Surrogate-model predictions

film of hexagonal Ti$_3$Al(10$\bar{1}$0) on tetragonal Nb$_5$Te$_4$(110) by surrogate r2SCAN+rVV10 => work of separation (WoS) 2.4 J/m²